Machine-learning estimates, not calculations

orthorhombic MoP₂(010)/orthorhombic NdBO₃(101) interface | ML-predicted r2SCAN+rVV10 (remark: this method failed a lab check: work of separation) | separation work 0.6 J m-2
rhombohedral GeSb₂Te₄(0001)/GaSe(0001) (P6̄m2) interface | ML-predicted r2SCAN+rVV10 | separation work 0.2 J m-2
hexagonal CuS(0001)/cubic Na₂S(110) interface | ML-predicted r2SCAN+rVV10 (remark: this method failed a lab check: work of separation) | separation work 0.8 J m-2
Cmcm CrB(111) on P6/mmm CoSn(10-10) | ML-predicted r2SCAN+rVV10 | separation work 3.2 J m-2
orthorhombic Cu₂CdSiSe₄(010)/cubic RuSi(100) interface | ML-predicted r2SCAN+rVV10 | separation work 1.3 J m-2
cubic Fe₃Al(110)/tetragonal WSi₂(110) interface | ML-predicted r2SCAN+rVV10 | separation work 4.3 J m-2
hexagonal Os(0001)/cubic BaNbO₃(110) interface | ML-predicted r2SCAN+rVV10 | separation work 1.9 J m-2
I4/mcm Ta2Si(112) on F-43m AlSb(111)A | ML-predicted r2SCAN+rVV10 (remark: this method failed a lab check: work of separation) | separation work 2.7 J m-2
orthorhombic Nb₂B₃(010)/cubic Rb₂O(110) interface | ML-predicted r2SCAN+rVV10 (remark: this method failed a lab check: work of separation) | separation work 1.5 J m-2
I4/mcm SrS2(112) on P42/mnm MnO2(100) | ML-predicted r2SCAN+rVV10 | separation work 1.2 J m-2
Re(0001) coating on B-terminated ZrB₂(0001) (aluminium diboride structure) | ML-predicted r2SCAN+rVV10 (remark: this method has passed no lab check, and failed one on pairs that react) | ideal work of separation (W_sep) 5.9 J m-2